Estimates for ideal, clean interfaces

Crystal	Functional	Ideal work of separation [J/m2]
trigonal BaMg2P2 (10-11)/rhombohedral cadmium cyanamide (01-12) stack	ML-r2SCAN+rVV10	0.75
orthorhombic germanium monosulfide (100)/cubic strontium chloride (111) stack	ML-r2SCAN+rVV10	0.26
Pnma Ni3B(010) on Fd-3m LaNi2(111)	ML-r2SCAN+rVV10	3.75
tetragonal Ba2Nb5O9 (001)/cubic TmMg (100) stack	ML-r2SCAN+rVV10	2.38